Machine-learning estimates, not calculations

| Formula | Symmetry | Case | Functional | Remark | Result |
|---|---|---|---|---|---|
| monoclinic ZrO2 | P21/c | Ga–N defect pair (Ga_Zr–N_i) | ML-HSE | shallow levels aren't counted | (+4/+2) level relative to the valence band maximum 0.45 eV |
| 4H-SiC | - | B–F defect pair (B_C–F_i) | surrogate HSE | shallow levels aren't counted | (+1/0) level relative to the valence band maximum 0.87 eV |
| monoclinic HfO2 | P21/c | Ti–W defect pair (Ti_Hf–W_Hf) | ML-estimated HSE | shallow levels aren't counted | (0/-1) level relative to the valence band maximum 3.81 eV |